Surrogate-model predictions

estimated DFT-HSE06 predicts that a defect pair of a Ta dopant on a Ga site and a vacancy on the N sublattice in GaN (remark: shallow levels aren't counted) has a transition level ε(0/1+) measured from the VBM of 2.43 eV.
ML-predicted DFT-HSE06 gives a defect pair of a La dopant on an Al site and a Mg dopant on an Al site in AlN (remark: shallow levels aren't counted) a transition level ε(0/1+) measured from the VBM of 0.48 eV.
ML-predicted DFT-HSE06 predicts that a defect pair of As at a substitutional site and Ni at an interstitial site in cubic diamond (C) has a pairing energy for As_{C}• + Ni_{i}• -> (As_{C}–Ni_{i})•• (> 0 is attractive) of -1.26 eV.
surrogate DFT-HSE06 predicts that a defect pair of a S dopant on an O site and a Sc dopant on a Si site in alpha-quartz SiO2 has a pairing energy for S_{O}•• + Sc_{Si}• + h⁺ -> (S_{O}–Sc_{Si})•••• (> 0 is attractive) of 4.94 eV.